Estimates for ideal, clean interfaces

hexagonal NbN (10$\bar{1}$1) on top of TiAl$_3$ (101) by surrogate r2SCAN+rVV10 -> work of separation W$_{sep}$ 3.1 J m-2
Pmmn Cu3Al(001) on Fm-3m Ca(111) by surrogate r2SCAN+rVV10 -> work of separation W$_{sep}$ 2.2 J m-2
Fm-3m PtSn2(111) on Fm-3m Co2FeAl(110) by surrogate r2SCAN+rVV10 -> work of separation W$_{sep}$ 2.2 J m-2
Tm (10$\bar{1}$1) on top of SrZn$_2$P$_2$ (0001) by surrogate r2SCAN+rVV10 (remark: this method failed a lab check: work of separation) -> work of separation W$_{sep}$ 2.3 J m-2